Output of a DFT surrogate for possibly hypothetical materials (not calculations)

At the ML-DD-RSH-CAM level, a V_N center in triclinic Sr6MgBe2C18N18O18 [P-1] (remark: further charges may be stable) shows a (0/−1) thermodynamic transition level above the valence band edge of 5.63 eV.

At the ML-DFT-HSE06 level, N on O's site in Ca2PtSnO6 [P21/c] (remark: further charges may be stable) shows a (0/−1) thermodynamic transition level above the valence band edge of 1.82 eV.

At the ML-DFT-HSE06 level, an I_O center in monoclinic bismuth titanium oxide (Bi2Ti2O7) [C2/m] (remark: further charges may be stable) shows a (0/−1) thermodynamic transition level above the valence band edge of 3.40 eV.

At the ML-r²SCAN+rVV10 with HSE06 band edges level, a P_Te center in monoclinic Nb2SiTe4 [P2_1/c] (remark: further charges may be stable) shows a (0/−1) thermodynamic transition level above the valence band edge of 0.08 eV.

At the ML-DFT-HSE06 level, Mg on Y's site in Y2O3 [Ia-3] (remark: further charges may be stable) shows a (0/−1) thermodynamic transition level above the valence band edge of 0.95 eV.

At the ML-DFT-HSE06 level, a Si_P center in hexagonal barium phosphide (BaP) [P-62m] (remark: further charges may be stable) shows a (0/−1) thermodynamic transition level above the valence band edge of 0.80 eV.

According to ML-r²SCAN with HSE06 band edges, a V_O center in monoclinic BaY2Ti2O7F2 [P2_1/m] (remark: further charges may be stable) has a (0/−1) thermodynamic transition level above the valence band edge of 4.34 eV.

At the ML-DFT-HSE06 level, an In_Zn center in tetragonal zinc tin phosphide (ZnSnP2) [I-42d] (remark: further charges may be stable) shows a (0/−1) thermodynamic transition level above the valence band edge of 1.79 eV.

At the ML-r²SCAN with HSE06 band edges level, Ba on S's site in BaYCuS3 [P21/m] (remark: further charges may be stable) shows a (0/−1) thermodynamic transition level above the valence band edge of 1.63 eV.

According to ML-DD-RSH-CAM, a Mg_Ga center in rhombohedral gallium aluminum arsenide (GaAlAs2) [R3m] (remark: further charges may be stable) has a (0/−1) thermodynamic transition level above the valence band edge of 0.02 eV.

According to ML-r²SCAN+rVV10 with HSE06 band edges, Cu on Te's site in Bi3YTe6 [R-3m] (remark: further charges may be stable) has a (0/−1) thermodynamic transition level above the valence band edge of 0.53 eV.

According to ML-DFT-HSE06, a V_Zn center in orthorhombic cadmium zinc arsenide (Cd2ZnAs6) [F222] (remark: further charges may be stable) has a (0/−1) thermodynamic transition level above the valence band edge of 0.18 eV.

According to ML-r²SCAN with HSE06 band edges, W on Ta's site in InTaO4 [P2/c] (remark: further charges may be stable) has a (0/−1) thermodynamic transition level above the valence band edge of 4.60 eV.

At the ML-r²SCAN with HSE06 band edges level, a Mg_Dy center in monoclinic Dy(IO3)3 [P2_1/c] (remark: further charges may be stable; 4f levels left out) shows a (0/−1) thermodynamic transition level above the valence band edge of 1.25 eV.

At the ML-r²SCAN+rVV10 with HSE06 band edges level, a Sb_i center in rhombohedral indium aluminum antimonide (In4AlSb5) [R3m] (remark: further charges may be stable) shows a (0/−1) thermodynamic transition level above the valence band edge of 0.52 eV.

At the ML-DFT-HSE06 level, a Mg_Ga center in chalcopyrite GaAlP2 (remark: further charges may be stable) shows a (0/−1) thermodynamic transition level above the valence band edge of 0.04 eV.